Machine-learning estimates, not calculations

With ML-r2SCAN+rVV10, we obtain for tetragonal NbP(001) on orthorhombic SrZnO2(001) (remark: this method failed a lab check: work of separation) a W_sep of 2.32 J/m^2. With ML-r2SCAN+rVV10, we obtain for cubic CuI(111)A on orthorhombic ThS2(001) a W_sep of 0.73 J/m^2. With ML-r2SCAN+rVV10, we obtain for hexagonal Ru(10-11) on hexagonal Hf5Si3(10-10) a W_sep of 5.29 J/m^2. With ML-r2SCAN+rVV10, we obtain for orthorhombic Ca2Ge(011) on tetragonal CsAuCl3(112) a W_sep of 1.64 J/m^2. With ML-r2SCAN+rVV10, we obtain for tetragonal TiAl3(101) on cubic GaP(100) (remark: this method failed a lab check: work of separation) a W_sep of 2.53 J/m^2. Calculations on orthorhombic SrSnO3(001) on cubic PbS(110) with ML-r2SCAN+rVV10 yield a W_sep of 1.13 J/m^2. Calculations on hexagonal MnSb(10-10) on HfO2(110) (Pca21) with ML-r2SCAN+rVV10 (remark: this method failed a lab check: work of separation) yield a W_sep of 0.85 J/m^2. With ML-r2SCAN+rVV10, we obtain for rhombohedral Sb(01-15) on trigonal Ge2Sb2Te5(0001) (remark: this method failed a lab check: work of separation) a W_sep of 0.24 J/m^2. With ML-r2SCAN+rVV10, we obtain for tetragonal Ta3B2(100) on cubic YPd3(110) a W_sep of 3.92 J/m^2. With ML-r2SCAN+rVV10, we obtain for rhombohedral Bi(01-12) on cubic TiW(110) [bcc (110)] a W_sep of 2.51 J/m^2. Calculations on tetragonal ZrAl3(001) on tetragonal Ba2OTe(001) with ML-r2SCAN+rVV10 (remark: this method failed a lab check: work of separation) yield a W_sep of 0.45 J/m^2. With ML-r2SCAN+rVV10, we obtain for cubic CoSi(100) on tetragonal V5Si3(110) a W_sep of 3.97 J/m^2.